Surrogate-model predictions for possibly hypothetical materials.

| Formula | Method | Remark | Valence-band edge of the first layer above that of the second layer [eV] |
|---|---|---|---|
| β-In0.5Al1.5O3/β-Al0.25In0.25Ga1.5O3 heterojunction (substrate: β-InGaO3(001)) | an ML model of a dielectric-dependent hybrid+SOC | this method failed a lab check | -0.3 |
| Ag0.5K0.5NbO3/LaScO3 heterojunction (substrate: CaHf0.5Sn0.5O3(001)) | an ML model of a dielectric-dependent hybrid+SOC | this method failed a lab check | 0.4 |
| SrSn0.5Zr0.5O3/KNb0.25Ta0.75O3 heterojunction (substrate: PbHfO3(001)) | an ML model of a dielectric-dependent hybrid+SOC | this method failed a lab check | -0.7 |
| β-Ga1.25Al0.75O3/β-Al0.25In0.25Ga1.5O3 heterojunction (substrate: β-Al0.25Ga1.75O3(010)) | an ML model of a dielectric-dependent hybrid+SOC | this method failed a lab check | 0.0 |
| KTaO3/LaSc0.75Al0.25O3 heterojunction (substrate: La0.5Bi0.5LuO3(001)) | an ML model of a dielectric-dependent hybrid+SOC | this method failed a lab check | 0.1 |
| KTaO3/Y0.5La0.5ScO3 heterojunction (substrate: Ba0.5Pb0.5TiO3(001)) | an ML model of a dielectric-dependent hybrid+SOC | this method failed a lab check | -0.1 |
| BaTiO3/PbTi0.25Hf0.75O3 heterojunction (substrate: LaSc0.75In0.25O3(001)) | an ML model of a dielectric-dependent hybrid+SOC | this method failed a lab check | -0.6 |
| BiInO3/CaSnO3 heterojunction (substrate: PrScO3(001)) | an ML model of a dielectric-dependent hybrid+SOC | this method failed a lab check | 1.5 |